# ML estimates for known or invented materials

formula, space group, case, functional, work function [eV]
La7Nb28Pt12, P42/mmc, (111) surface, ML-LDA, 3.72